Estimates from a network trained on simulations for known or invented materials

1. Co₃RhSe₈ (C2/m, No. 12), (11-1) facet: ML-r²SCAN+rVV10 surface energy per unit area 0.7 J/m2
2. HfWMoC₂N₂H₂ (P3m1, No. 156), (11-20) facet: ML-r²SCAN surface energy per unit area 2.8 J/m2
3. La₃BeCrS₇ (P6₃, No. 173), (11-20) facet: ML-r²SCAN surface energy per unit area 0.7 J/m2
4. LaCu₂In₂ (C2/m, No. 12), (40-1) facet: ML-r²SCAN+rVV10 surface energy per unit area 1.1 J/m2